# Machine-learning estimates for materials that may not exist

MgFeCrO$_4$ (Imma, No. 74), V$_\text{O}^{0}$ center, at the O-rich extreme
functional: ML-r²SCAN+U
formation energy E$_f$: 5.2 eV

Sr$_3$As$_4$ (Fdd2, No. 43), V$_\text{As}^{0}$ center, at the As-rich extreme
functional: ML-r²SCAN+rVV10
formation energy E$_f$: 1.6 eV